{"compound": "In₂ZnS₄", "space_group": "I4̄2m, No. 121", "system": "Nb substitutional on In", "method": "ML-HSE06 hybrid DFT", "remark": "further charges may be stable", "(+1/0) level relative to the valence band maximum [eV]": 1.45}
{"compound": "NiPbLi₂O₄", "space_group": "Imma, No. 74", "system": "(110) facet, from the bulk band edges", "method": "ML-HSE06 hybrid DFT", "ionisation energy [eV]": 6.11}
{"compound": "Pd₄ZrHf₂Sb₄", "space_group": "I4̄2m, No. 121", "method": "ML-r2SCAN meta-GGA", "electron effective mass m* [mₑ]": 0.71}
{"compound": "Zn₇Co₅Ca", "space_group": "Imm2, No. 44", "system": "(011) facet", "method": "ML-RPBE", "adsorption energy of CO calculated with the RPBE functional [eV]": -1.32}
{"compound": "CsRbTeSe4", "space_group": "P3", "method": "ML-r2SCAN+rVV10", "ΔHf [eV/atom]": -0.76}
{"compound": "NiCuAu", "space_group": "Pm", "method": "ML-r2SCAN meta-GGA", "bulk modulus B0 [GPa]": 170}
{"compound": "amorphous 48.7Y₂O₃-19.3Ta₂O₅-18.5HfO₂-13.4SrO (mol%)", "method": "ML-r2SCAN+rVV10", "remark": "a learned potential made the glass", "formation energy relative to the pure elements [eV/atom]": -3.63}
{"compound": "Al₂Co₃Tm", "space_group": "P6/mmm, No. 191", "system": "(101̄2) facet", "method": "ML-r2SCAN meta-GGA", "surface energy σ [J/m^2]": 1.99}